Estimates, from a fitted model

# ML-estimated volume per atom [Å³]; ML-estimated bulk modulus [GPa]; ML-estimated formation enthalpy [eV atom⁻¹]; ML-estimated thermal conductivity [W/m·K]
Zr5H10PbS2Br2N: 14.0 52 -0.9 2.11
Li2MnBr2N2O12 (Pnnm): 13.8 25.3 -0.73 1.49
CaTmMnAgGe2: 21 73 -0.58 1.49
Ce7Pd2Te2: 30 44.1 -0.9 1.12
RbHCN2: 15.6 22.6 -0.38 1.76
La2CuTe2S2O14 (P-1, No. 2): 14.1 51 -2.1 1.89
Mo0.38W0.62S2: 17.8 54 -0.9 80
Li2B2Te5: 25 20.6 -0.30 2.25
Pr5F2Cl9: 25 38.7 -2.8 0.97
IrH8I6N2: 20 13.1 -0.33 1.38
Na4Ti6CuIO2: 18.0 61 -1.1 3.01
SrFe1.9Hg0.1S2.26Se0.59: 21 46.9 -1.1 1.41
CdF0.99O0.01: 16.2 64 -1.8 2.81
GeRu2S5: 17.3 100 -0.55 5.9
Zn0.33Cd0.67Se: 26 56 -0.76 3.28
C4O4N2Mo4Cl3: 16.4 37.1 -0.8 5.2
Ni0.96Mn2.04Sn: 14.6 106 -0.18 9.0
Li4Ge2Te5: 27 22.6 -0.67 1.24
Mg4Ga4SnSe12: 25 38.2 -1.0 1.56
C2Ca2Ge2H8Si: 11.7 35.4 -0.24 2.26
SrGa2Sb2: 29 49.5 -0.55 3.18
Na3Cd3AlP4: 22 47.5 -0.49 1.72
In4IrPd: 20 106 -0.39 30.9
AuCuS: 18.2 64 -0.15 1.17